Rough figures, taken from calculations and perturbed at random

| Compound | Symmetry | System | Method | Remark | Result |
|---|---|---|---|---|---|
| monoclinic HfO2 | P21/c | complex of a single Sn atom replacing Hf and the Mg-on-Hf substitution at nearest-neighbour separation | approximate HSE06 | the host may rearrange around Mg_Hf–Sn_Hf(+2); the host may rearrange around Mg_Hf(+1) | fixed-charge binding energy (q = +2) -0.09 eV |
| wurtzite GaN | P63mc | C on N's site next to Sc on Ga's site | approximate HSE06 | - | reaction energy gain for C_N(-1) + Sc_Ga(0) → C_N–Sc_Ga(-1) -0.16 eV |
| alpha-Al2O3 | - | N on O's site next to a vacancy of O | approximate HSE06 | - | ε(+3/+2) − E_V 0.94 eV |
| diamond cubic Si | - | B substituting for Si and a single C interstitial on neighbouring sites | approximate HSE06 | - | binding energy (positive if they attract) (between neutral defects) 2.39 eV |
| 4H-SiC | P63mc | sulfur in place of one carbon atom beside boron at a carbon site | approximate HSE06 | - | transition level above valence band (0/-1) 3.22 eV |
| α-quartz SiO2 | - | O vacancy beside a Hf atom occupying a Si site | approximate HSE06 | Hf_Si–v_O(+2) may not be converged | binding energy (attraction positive) for Hf_Si(0) + v_O(+2) → Hf_Si–v_O(+2) 1.25 eV |